Estimated by a model fitted to DFT

According to ML-estimated HSE06, interstitial Au atoms in charge state 0 in HfO2 (Pca21) (polar orthorhombic) has a migration barrier of 1.33 eV. At the surrogate r2SCAN level, zirconium hopping via vacancies in SiC (F-43m) (3C, on C's site, paired with a vacancy of C, charge -2) shows an activation energy for migration of 4.84 eV. According to ML-HSE06, C substituting for Ga next to K on the Ga site in wurtzite GaN has a binding energy in the neutral charge state of 4.14 eV.